CdSe (#216)
functional: ML-r2SCAN meta-GGA
cohesive energy Ec: 2.54 eV/atom

GaPO4 (#148)
functional: ML-r2SCAN meta-GGA
hole density-of-states effective mass: 18.4 m_e

Ag2CuF6 (#14)
functional: ML-r2SCAN meta-GGA
spontaneous magnetization: 0.037 T

NiGd2O4 (#227), 300 K
functional: ML-r²SCAN+U
constant-volume heat capacity: 2.44 MJ/(m³ K)

Zr5Pb3O (P63/mcm)
functional: ML-r2SCAN meta-GGA
density of states at the Fermi energy: 0.532 per eV per atom

CaNb2Sb2 (#12)
functional: ML-r2SCAN meta-GGA
colour parameter L*: 73.5

BaGa2Te2Se2 (#66)
functional: ML-HSE06 hybrid DFT
estimated direct band gap: 2.09 eV

La6CAs2 (#14)
functional: ML-r²SCAN+rVV10
calculated density: 6.30 g/cm³